Machine-learning estimates, not calculations

Compound & Functional & Remark & Result \\
\hline
ScNiBi (110) [F$\bar{4}$3m] with a CuSe$_2$ (010) [Pnnm] overlayer & ML-r²SCAN+rVV10 & this method failed a lab check: work of separation & work of separation per unit area 1.6 J m-2 \\
HfGeO$_4$ (001) [I4$_1$/a] with a CuAl$_2$ (101) [I4/mcm] overlayer & ML-r²SCAN+rVV10 & this method failed a lab check: work of separation & work of separation per unit area 1.3 J m-2 \\
KBr (110) [Fm$\bar{3}$m] with a TiTc (110) [Pm$\bar{3}$m] overlayer & ML-r²SCAN+rVV10 & this method failed a lab check: work of separation & work of separation per unit area 0.5 J m-2 \\
PrCd (110) [Pm$\bar{3}$m] with a CrB (010) [Cmcm] overlayer & ML-r²SCAN+rVV10 & - & work of separation per unit area 3.2 J m-2 \\
CdS (110) [F$\bar{4}$3m] with a Xe (100) [Fm$\bar{3}$m] overlayer & ML-r²SCAN+rVV10 & - & work of separation per unit area 0.2 J m-2 \\
Nb$_2$Se (001) [C2/m] with a Dy (10$\bar{1}$1) [P6$_3$/mmc] overlayer & ML-r²SCAN+rVV10 & - & work of separation per unit area 2.2 J m-2 \\
P-3m1 TiSe2(0001) on Pm-3m TmTl(111) & ML-r²SCAN+rVV10 & - & work of separation per unit area 1.8 J m-2 \\
Au (111) [Fm$\bar{3}$m] with a ThP (100) [Fm$\bar{3}$m] overlayer & ML-r²SCAN+rVV10 & - & work of separation per unit area 2 J m-2 \\
BeTe (111)B [F$\bar{4}$3m] with a GaGeTe (0001) [R$\bar{3}$m] overlayer & ML-r²SCAN+rVV10 & - & work of separation per unit area 0.2 J m-2 \\
Ce (111) on top of polar orthorhombic hafnia-structured ZrO$_2$ (100) & ML-r²SCAN+rVV10 & this method failed a lab check: a work of adhesion's change between two substrates & interface separation energy 2.1 J m-2 \\
I4/mcm Ta5Si3(101) on P21/m MoTe2(001) & ML-r²SCAN+rVV10 & - & work of separation per unit area 1.7 J m-2 \\
AuSn (0001) [P6$_3$/mmc] with a LaGa$_2$ (0001) [P6/mmm] overlayer & ML-r²SCAN+rVV10 & - & work of separation per unit area 3.1 J m-2 \\